Formula	Symmetry	System	Theory	Remark	Result
N₂YZr₂(001) surface	Immm	-	ML-r²SCAN	-	surface energy σ 1.73 J m⁻²
BaO₆PV	P2₁/c	-	ML-r²SCAN	-	static k value 12.1
Hg0.625Mg0.375Te/Hg0.1875Cd0.8125Te on CdTe(110)	-	-	ML-HSE06 + SOC	this method failed a lab check	VBO (Hg₀.₆₂₅Mg₀.₃₇₅Te − Hg₀.₁₈₇₅Cd₀.₈₁₂₅Te) -0.02 eV
PtTe₂ monolayer on an Au (100) electrode	-	-	ML-r2SCAN+rVV10 with HSE06 band edges	this method failed a lab check	n-SBH 0.79 eV
Ga₂Ni₂O₅(100) surface	Pbca	from the bulk band edges	ML-r²SCAN	-	VBM depth below vacuum 6.04 eV
amorphous (Hf₀.₅₅Ti₀.₃₅Si₀.₁)O₂	-	-	ML-r2SCAN with HSE06's shift	a learned potential made the glass; this method failed a lab check	predicted Tauc gap 4.30 eV
amorphous Al68Ti24Si8 oxide	-	-	ML-r2SCAN with HSE06's shift	a learned potential made the glass; this method failed a lab check	predicted Tauc gap 4.37 eV
La₃Sb₂	R3̄c	-	ML-r²SCAN	-	formation energy from the elements -1.18 eV atom⁻¹
ILa₂NdO₄	P4/mmm	-	ML-r²SCAN	-	static k value 18.2
rhombohedral NaScO₂ (0001)/cubic MgS (100)	-	-	ML-r2SCAN+rVV10	this method failed a lab check	work of interfacial separation 0.27 J m⁻²
CdF₄K₂	I4/mmm	Cd-on-K antisite defect (CdK)	ML-r2SCAN with HSE06 band edges	further charges may be stable	(+/0) level relative to the valence band maximum 4.65 eV
P₆Rb₄Si₃Zn	Pm	-	ML-r²SCAN	-	αV/3 at 300 K 18.7 ppm/°C
AlLiNiTi	F4̄3m	-	ML-r²SCAN	-	predicted Eg 0.80 eV
AlH₆MgRb	Imma	-	ML-HSE06	-	ε_inf 3.36
HfSe₃ (hafnium triselenide)	P2₁/m	substitutional Cl on the Se site (ClSe), under the most favorable growth conditions for the defect	ML-r2SCAN+rVV10 with HSE06 band edges	further charges may be stable	formation energy with the Fermi level at midgap 0.65 eV
As₃LiSn₂	P4₂/mnm	-	ML-evGW0	-	predicted Eg 1.09 eV